Rough figures, taken from calculations and perturbed at random

Interstitial H adjacent to substitutional P on the N site in wurtzite GaN was studied in approximate HSE06, where its complex binding energy, P_N(0) + H_i(+1) → P_N–H_i(+1) equals -0.59 eV. Within approximate HSE06, C on Si's site next to O on C's site in 3C-SiC is found to have a pair binding energy (C_Si(0) + O_C(+1) → C_Si–O_C(+1)) of 2.01 eV.